Neural-network predictions for known or invented materials (not first-principles results):

amorphous Sn19Si81 / ML-r2SCAN+rVV10 (remark: a learned potential made the glass) / E_form: 0.20 eV atom⁻¹
amorphous niobium-selenium-sulfur (6 at.% Nb, 57 at.% Se and 37 at.% S) / ML-r2SCAN+rVV10 (remark: a learned potential made the glass) / E_form: 0.00 eV atom⁻¹
amorphous iron-tungsten-nitrogen (67 at.% Fe, 21 at.% W and 12 at.% N) / ML-r2SCAN (remark: a learned potential made the glass) / E_form: 0.20 eV atom⁻¹
a-IGZO (In:Zn:Ga = 52:33:15) / ML-r2SCAN+rVV10 (remark: a learned potential made the glass) / E_form: -1.74 eV atom⁻¹
a-B24.5Si8.4La5.4O61.7 / ML-r2SCAN+rVV10 (remark: a learned potential made the glass) / E_form: -2.83 eV atom⁻¹
amorphous Si67P25Al8 oxide / ML-r2SCAN+rVV10 (remark: a learned potential made the glass) / E_form: -2.80 eV atom⁻¹
a-P20.1Bi11.8O68.1 / ML-r2SCAN+rVV10 (remark: a learned potential made the glass) / E_form: -2.02 eV atom⁻¹
a-Si33.1Y4.9Ca2.9O24.2N34.9 / ML-r2SCAN+rVV10 (remark: a learned potential made the glass) / E_form: -1.94 eV atom⁻¹